Surrogate-model predictions

Compound & Functional & W_sep [J m⁻²] \\
\hline
F-43m GaN(110) on P-62m CaP(10-10) & ML-estimated r2SCAN+rVV10 & 1.77 \\